crystal; symmetry; functional; r2SCAN gap without the coupling [eV]
cubic potassium tin chloride K2SnCl6; Fm-3m, No. 225; ML-r²SCAN; 2.88